Q: What does ML-vdW-DF3-opt2 give for MoS3SeW (space group P-6m2, hexagonal)?
A: The enthalpy of formation is -0.82 eV/atom.